{"compound": "Sb(0001)/LiTaO3(10−10) (lithium niobate structure)", "method": "ML-r2SCAN+rVV10 with HSE06 band edges", "electron barrier [eV]": 1.78}
{"compound": "Al(IO3)3", "space_group": "P63", "method": "ML-r²SCAN", "static dielectric constant": 8.2}
{"compound": "As4 Sr3", "space_group": "Fdd2", "system": "at 300 kelvin", "method": "ML-r2SCAN+rVV10", "isotopically pure lattice thermal conductivity [W/(m K)]": 1.88}
{"compound": "KAgMoO4", "space_group": "Imma", "system": "(031) surface", "method": "ML-r²SCAN", "ionization potential [eV]": 5.33}
{"compound": "Al1 Co9 Sc3 Si21", "space_group": "P4/m", "method": "ML-r2SCAN, from the Fermi surface", "mean plasma frequency [eV]": 2.66}
{"compound": "melt-quenched amorphous AlHfZrOxNy (Al:Hf:Zr = 41:33:26, O:N = 95:5)", "method": "ML-r2SCAN+rVV10", "remark": "a learned potential made the glass", "density [g/cm³]": 6.24}
{"compound": "Nb90O10 glass (mass density 2.329 g cm⁻³)", "method": "ML-r²SCAN", "remark": "a learned potential made the glass", "static dielectric constant": 17.3}
{"compound": "Cs1 Ga2 Pt3(21-32) surface", "space_group": "P6/mmm", "method": "ML-r²SCAN", "surface energy [J/m2]": 0.80}
{"compound": "C1 Ni1 Ti1 Tm1(01-11) surface", "space_group": "P-3m1", "method": "ML-r²SCAN", "surface energy [J/m2]": 1.64}
{"compound": "La2 O1 Ti2", "space_group": "R-3m", "method": "ML-r2SCAN, quasi-harmonic to first order", "mean linear thermal expansion at 300 K by r2SCAN [10⁻⁶/K]": 9.5}
{"compound": "β-Al0.25In0.5Ga1.25O3–β-(Al0.125Ga0.875)2O3 heterointerface, strained to β-Ga2O3 (001)", "method": "an ML model of a dielectric-dependent hybrid + SOC", "remark": "this method failed a lab check", "electron barrier from the first layer into the second [eV]": 0.39}
{"compound": "Ga11In7Se82 glass (at.%)", "method": "ML-r2SCAN+rVV10", "remark": "a learned potential made the glass", "density [g/cm³]": 4.59}